Machine-learning estimates, not calculations

* β-Si3N4, complex of substitutional O on the N site and the Fe interstitial: estimated HSE binding energy (positive if they attract) (O_N(-1) + Fe_i(-1) → O_N–Fe_i(-2)) 1.94 eV
* rutile GeO2 (P42/mnm), interstitial Cu next to interstitial Li: estimated HSE binding energy (positive if they attract) (Fermi level at mid-gap) 0 eV